Machine-learning estimates, not calculations

| crystal | theory | remark | work of separation [J/m²] |
|---|---|---|---|
| NbB₂(0001) (P6/mmm)/NaMgF₃(010) (Pnma) junction | ML-r2SCAN+rVV10 | this method failed a lab check: work of separation | 1 |
| Nb₅N₆(10-10) (P6₃/mcm)/TmAu(100) (Pm-3m) junction | ML-r2SCAN+rVV10 | - | 4.15 |
| CaO(100) (Fm-3m)/Rb₂PtS₂(013) (Immm) junction | ML-r2SCAN+rVV10 | - | 0.59 |
| Y₃Ge₅(010) (Fdd2)/SiO₂(10-10) (P3₂21) junction | ML-r2SCAN+rVV10 | this method failed a lab check: work of separation | 2.65 |
| La(111)–MnP-structured NiSi(111) interface | ML-r2SCAN+rVV10 | this method has passed no lab check, and failed one on pairs that react | 3.02 |
| Nb₅Ge₃(110) (I4/mcm)/ZnTe(110) (F-43m) junction | ML-r2SCAN+rVV10 | this method failed a lab check: work of separation | 1.82 |
| Cr₃C₂(001) (Pnma)/HfMo₂(100) (Fd-3m) junction | ML-r2SCAN+rVV10 | - | 5.51 |
| Pm-3m ThTe(110) on I-42d CuGaS2(110) | ML-r2SCAN+rVV10 | this method failed a lab check: work of separation | 1.7 |
| P-3m1 Sc2C(0001) on Fm-3m BaF2(111) | ML-r2SCAN+rVV10 | this method failed a lab check: work of separation | 0.92 |
| CdO(100) (Fm-3m)/C(100) (Fd-3m) junction | ML-r2SCAN+rVV10 | - | 3.19 |
| Pt3Sn(111) on SrVO3(110) (cubic perovskite structure) | ML-r2SCAN+rVV10 | this method has passed no lab check, and failed one on pairs that react | 0.9 |
| Rh(001)–thortveitite-structured Y₂Si₂O₇(110) interface | ML-r2SCAN+rVV10 | this method failed a lab check: a work of adhesion's change between two substrates | 1.34 |
| Er(10-11) (P6₃/mmc)/KYS₂(0001) (R-3m) junction | ML-r2SCAN+rVV10 | this method failed a lab check: work of separation | 0.61 |
| Nb(111) (Im-3m)/FeSn(10-10) (P6/mmm) junction | ML-r2SCAN+rVV10 | - | 3.18 |
| Pt(001)–rhombohedral perovskite-structured LaAlO₃(10−14) interface | ML-r2SCAN+rVV10 | this method failed a lab check: a work of adhesion's change between two substrates | 1.56 |
| ScAl₃(100) (Pm-3m)/In(001) (I4/mmm) junction | ML-r2SCAN+rVV10 | - | 1.64 |
| YIr₂(110) (Fd-3m)/ThTe(110) (Pm-3m) junction | ML-r2SCAN+rVV10 | - | 3.76 |
| FePt(001) (P4/mmm)/Pd₂Ge(10-10) (P-62m) junction | ML-r2SCAN+rVV10 | - | 3.82 |
| LiGa(110) (Fd-3m)/KErTe₂(10-14) (R-3m) junction | ML-r2SCAN+rVV10 | this method failed a lab check: work of separation | 0.71 |
| Cu₂O(111) (Pn-3m)/Cu₂CdSiS₄(110) (Pmn2₁) junction | ML-r2SCAN+rVV10 | - | 0.94 |
| TaVO₅(101) (Pnma)/Bi₂O₂Se(112) (I4/mmm) junction | ML-r2SCAN+rVV10 | - | 0.49 |
| TlF₃(010) (Pnma)/PtS(110) (P4₂/mmc) junction | ML-r2SCAN+rVV10 | - | 1.28 |
| SrF₂(110) (Fm-3m)/ScAlN₂(010) (Pmc2₁) [wurtzite (10-10)] junction | ML-r2SCAN+rVV10 | - | 1.18 |
| SrRuO₃(010) (Pnma)/ErMg(110) (Pm-3m) junction | ML-r2SCAN+rVV10 | - | 4.82 |